Surrogate-model predictions

{"formula": "corundum (Al₂O₃)", "case": "defect pair of interstitial vanadium and a Nb-for-Al substitution", "xc": "ML-HSE06", "binding energy (positive if they attract) (Fermi level at the valence band's top) [eV]": -1.93}
{"formula": "AlN", "case": "Sb_Al-Sb_Al", "xc": "ML-estimated HSE06", "binding energy (positive if they attract) (Fermi level at the conduction band's bottom) [eV]": 0.55}
{"formula": "hexagonal La₂O₃", "case": "Si_La-Na_La", "xc": "ML-HSE06", "binding energy (positive if they attract) (Fermi level at the conduction band's bottom) [eV]": 0.1}
{"formula": "baddeleyite-type HfO₂", "case": "Si_O-N_O", "xc": "surrogate HSE06", "binding energy (positive if they attract) (N_O(-1) + Si_O(+4) → N_O–Si_O(+3)) [eV]": 2.82}
{"formula": "4H-SiC", "sg": "P63mc", "case": "Mg on Si's site next to Zn on C's site", "xc": "ML-HSE06", "binding energy (positive if they attract) (Mg_Si(+1) + Zn_C(+1) → Mg_Si–Zn_C(+2)) [eV]": 2.15}
{"formula": "InP", "case": "Sr_In-Cl_P", "xc": "ML-predicted HSE06", "binding energy (positive if they attract) (Fermi level at mid-gap) [eV]": 1.17}
{"formula": "hexagonal BN", "case": "Naᵢ-Al_B", "xc": "estimated HSE06", "binding energy (positive if they attract) (Fermi level at the valence band's top) [eV]": 0.52}
{"formula": "GaP", "case": "Va_Ga-F_P", "xc": "ML-estimated HSE06", "binding energy (positive if they attract) (F_P(+1) + v_Ga(-2) → F_P–v_Ga(-1)) [eV]": 3.25}
{"formula": "Si", "case": "Cuᵢ-S_Si", "xc": "estimated HSE06", "binding energy (positive if they attract) (S_Si(0) + Cu_i(0) → S_Si–Cu_i(0)) [eV]": 1.14}
{"formula": "ZrHfO₄", "sg": "No. 7", "case": "Ti_Hf-Re_Zr, long-range-ordered alloy", "xc": "ML-predicted HSE06", "binding energy (positive if they attract) (between neutral defects) [eV]": 0.21}
{"formula": "wurtzite OZn", "sg": "P6_3mc", "case": "substitutional titanium impurity at the zinc site paired with a substitutional boron impurity at the zinc site", "xc": "estimated HSE06", "binding energy (positive if they attract) (between neutral defects) [eV]": -0.32}
{"formula": "InGaZnO4", "sg": "P2/m", "case": "I on O's site next to a vacancy of Zn, an ordered alloy", "xc": "ML-estimated HSE06", "binding energy (positive if they attract) (I_O(+1) + v_Zn(-2) → I_O–v_Zn(-1)) [eV]": 2.25}
{"formula": "alpha-quartz SiO₂", "sg": "No. 154", "case": "Te_O-B_Si", "xc": "ML-estimated HSE06", "binding energy (positive if they attract) (B_Si(0) + Te_O(0) → B_Si–Te_O(0)) [eV]": 3.08}
{"formula": "β-Ga2O3", "sg": "C2/m", "case": "Zn on Ga's site next to interstitial Mn", "xc": "estimated HSE06", "binding energy (positive if they attract) (Zn_Ga(-1) + Mn_i(+1) → Zn_Ga–Mn_i(0)) [eV]": 0.75}
{"formula": "GaN", "case": "I_N-C_N", "xc": "ML-HSE06", "binding energy (positive if they attract) (C_N(-1) + I_N(+2) → C_N–I_N(+1)) [eV]": 1.06}
{"formula": "beta-Si₃N₄", "sg": "No. 176", "case": "Va_Si-As_Si", "xc": "ML-predicted HSE06", "binding energy (positive if they attract) (As_Si(+1) + v_Si(-1) → As_Si–v_Si(0)) [eV]": 1.32}
{"formula": "zinc-blende SiGe", "sg": "No. 216", "case": "Mn_Ge-C_Si, long-range-ordered alloy", "xc": "ML-estimated HSE06", "binding energy (positive if they attract) (between neutral defects) [eV]": 0.5}
{"formula": "MgO", "case": "Se_O-Nb_Mg", "xc": "ML-HSE06", "binding energy (positive if they attract) (Nb_Mg(0) + Se_O(0) → Nb_Mg–Se_O(0)) [eV]": 0.56}
{"formula": "2H-WSe2", "sg": "P63/mmc", "case": "Mo on W's site next to interstitial Cr", "xc": "estimated HSE06", "binding energy (positive if they attract) (between neutral defects) [eV]": 0.08}
{"formula": "cubic diamond (C)", "case": "Cl_C-B_C", "xc": "ML-HSE06", "binding energy (positive if they attract) (B_C(-1) + Cl_C(+3) → B_C–Cl_C(+2)) [eV]": 4.09}
{"formula": "rutile SnO₂", "case": "Nb_Sn-Hf_Sn", "xc": "ML-HSE06", "binding energy (positive if they attract) (Hf_Sn(0) + Nb_Sn(+1) → Hf_Sn–Nb_Sn(+1)) [eV]": 0.16}
{"formula": "cubic Y₂O₃", "sg": "No. 206", "case": "Ni_Y-Al_Y", "xc": "estimated HSE06", "binding energy (positive if they attract) (Al_Y(0) + Ni_Y(0) → Al_Y–Ni_Y(0)) [eV]": 0.47}
{"formula": "bixbyite In₂O₃", "case": "Ti_In-Ca_In", "xc": "ML-estimated HSE06", "binding energy (positive if they attract) (between neutral defects) [eV]": 2.56}